glassy Se-Ge-Sb-Sn (7 at.% Ge, 5 at.% Sb and 4 at.% Sn, balance Se)
functional: ML-r2SCAN+rVV10
remark: a learned potential made the glass
density: 4.44 g/cm³